These calculated values have been blurred a little, so none is exact

wurtzite AlN, Li on the Al sublattice directly beside Li substituting for Al by approximate HSE06 (remark: the host may rearrange around Li_Al–Li_Al(0); Li_Al–Li_Al can rearrange into a lower defect) → energy of the 0/-1 transition above the valence band top 1.44 eV
monoclinic HfO2 (space group P21/c), 1NN complex of a single S atom replacing O with substitutional Ti on the Hf site by approximate HSE06 (remark: S_O–Ti_Hf(+6) may not be converged; the host may rearrange around S_O–Ti_Hf(+6)) → +6/+4 charge-state transition energy above the VBM 0.49 eV